- C12H12BrPS (P-1, No. 2): ML-r2SCAN+rVV10 hole eff. mass 8 m_0
- Ba1 In1 Pb4 Pd1 Te6 (P2_1/c, No. 14): ML-HSE06 with spin-orbit coupling where it matters, averaged at 300 K, over all directions HSE06 mean hole effective mass m_h* 0.5 m_0
- CH10BN3 (I4_1/amd, No. 141): ML-r2SCAN+rVV10 hole eff. mass 4 m_0
- H8C11N3OF (P2_1/m, No. 11): ML-r2SCAN+rVV10 hole eff. mass 5 m_0
- Ga2 K2 O2 S1 Se1 (P1, No. 1): ML-r2SCAN hole eff. mass 2.1 m_0
- F24 Ga3 Lu4 Y1 (Fm-3m, No. 225): ML-r2SCAN hole eff. mass 9 m_0
- ordered K0.2Rb0.8Au (P4/mmm, No. 123): ML-r2SCAN hole eff. mass 0.26 m_0
- B2 Gd1 H1 O5 (P2_1/c, No. 14): ML-r2SCAN hole eff. mass 7 m_0
- BaSr2Cu2Sc2O5S2 (I4/mmm): ML-r2SCAN hole eff. mass 1.5 m_0
- As1 In3 Se2 Te1 (P2_1, No. 4): ML-r2SCAN+rVV10, averaged at 300 K average hole effective mass 0.6 m_0
- CaAlCl5 (C2/c): ML-r2SCAN+rVV10 hole eff. mass 5 m_0
- B2 Ga1 O9 Pm3 (Pnma, No. 62): ML-r2SCAN hole eff. mass 4 m_0
- Mn1 O48 Pb16 Ti15 (Fm-3m, No. 225): ML-r2SCAN hole eff. mass 2.3 m_0
- Al1 Ga1 O6 Te1 (Fddd, No. 70): ML-r2SCAN hole eff. mass 2.2 m_0
- Cd2 Mn2 O10 P1 Ru1 (P2_1, No. 4): ML-r2SCAN+U hole eff. mass 5 m_0
- Ba2 F24 Na18 Sr1 (Cmcm, No. 63): ML-r2SCAN hole eff. mass 9 m_0
- Ca3 Na1 S3 Si1 (Pban, No. 50): ML-r2SCAN, averaged at 300 K, over all directions average hole effective mass 1.1 m_0
- Sr3Mg2(BO3)3F (Pnma): ML-r2SCAN hole eff. mass 6 m_0
- Hf3 Hg1 O25 P6 Si2 (Cmm2, No. 35): ML-r2SCAN hole eff. mass 8 m_0
- Al3Zn4CrB4Se16 (C2): ML-r2SCAN hole eff. mass 1.5 m_0
- Mg3 Sb3 Tl1 Zn1 (Cc, No. 9): ML-HSE06 with spin-orbit coupling where it matters, averaged at 300 K, over all directions HSE06 mean hole effective mass m_h* 0.3 m_0
- Ag1 Cl1 H16 Mo4 O6 Si12 (P-42_1c, No. 114): ML-r2SCAN+rVV10 hole eff. mass 4 m_0
- Li5 S4 Y1 (C2/m, No. 12): ML-r2SCAN+rVV10 hole eff. mass 0.9 m_0
- F11 O1 Ti6 (P1, No. 1): ML-r2SCAN+U hole eff. mass 14 m_0
- Ag1 Ce1 F8 (P4/nmm, No. 129): ML-r2SCAN hole eff. mass 4 m_0
- Cl8 Cs2 Hg3 (C2/m, No. 12): ML-r2SCAN+rVV10 hole eff. mass 6 m_0
- Ni4 O16 Pd1 Si4 Ti1 (P2_1, No. 4): ML-r2SCAN+U hole eff. mass 9 m_0
- F5 H8 N1 (I4_1/a, No. 88): ML-r2SCAN+rVV10 hole eff. mass 18 m_0
- C6H7Br2NO (P2_1/c, No. 14): ML-r2SCAN hole eff. mass 6 m_0
- C11H14O2S (P2_1, No. 4): ML-r2SCAN+rVV10 hole eff. mass 9 m_0
- Ag4 F28 Pd5 Se3 (R-3, No. 148): ML-r2SCAN hole eff. mass 9 m_0
- Ba4 Ga1 N3 O1 (P-6m2, No. 187): ML-r2SCAN hole eff. mass 1.4 m_0